crystal	space group	method	mean phonon frequency [cm-1]
VK3O4	I-42m	ML-r2SCAN meta-GGA	294
IrRuS4	Cmmm	ML-r2SCAN meta-GGA	278
K4TiZn2SiO8	P-1	ML-r2SCAN meta-GGA	327
kononovite (NaMgSO4F)	-	ML-r2SCAN meta-GGA	451
CaSr2Mg3O6	C2/m	ML-r2SCAN meta-GGA	308
CeB4O6(OH)2P	P1	ML-r2SCAN+U	740
K4CrMoS2O5	R-3m	ML-r2SCAN+U	269
KSm2Ag3Se5	Cmcm	ML-r2SCAN+rVV10	111
PbNaP3O9	C2/m	ML-r2SCAN meta-GGA	480
ordered Cr2Te2.25S0.75	P21/m	ML-r2SCAN meta-GGA	165
Ga3In2Ca4NaP8	P21	ML-r2SCAN+rVV10	201
Cs2GaSb2	Pnma	ML-r2SCAN+rVV10	89
Ho2SrGe4O12	P-1	ML-r2SCAN meta-GGA	377
Bi2CoGa6Cr3Te16	Amm2	ML-r2SCAN+rVV10	126
Nd2OS2	P21/c	ML-r2SCAN meta-GGA	214
Pd2CaF8	P4/mcc	ML-r2SCAN meta-GGA	268